To the reader: each result here is what a machine-learned model estimates the named functional would give, not a calculation or measurement. Some random noise has been added.

According to ML-predicted HSE06, the pair binding energy (neutral charge states, negative if unbound) for one Cr atom in place of a host Be atom as a nearest neighbour of the Nb interstitial in BeO (P63mc) equals about 3.1 eV.
Density functional theory with ML-predicted HSE06 puts the association energy (energy released on pairing, with all species neutral) for Ru at a site normally held by Si and an interstitial Al atom on neighbouring sites in hafnon, HfSiO4 at 6.5 eV.
The ML-predicted HSE06 functional places the defect binding energy (pair and separate parts all uncharged, positive means bound) for the first-neighbour pair formed by Ru substituting for B and the N vacancy in BN (P63/mmc) at about 4.47 eV.
For the first-neighbour pair formed by a single As atom replacing Sb and a single Ni atom replacing Ga in GaSb, the association energy (energy released on pairing, with all species neutral) at the ML-predicted HSE06 level of theory is 0.01 eV.
According to ML-predicted HSE06, the defect-pair binding energy for a vacant C site and one Zr atom in place of a host Si atom on neighbouring sites in 3C-SiC (remark: all defects neutral) equals about 1.99 eV.
With ML-predicted HSE06, the defect-pair binding energy for zinc-blende GaAs containing one Pt atom in an interstitial position and Sb occupying one As site as nearest neighbours (remark: all defects neutral) is 0.4 eV.
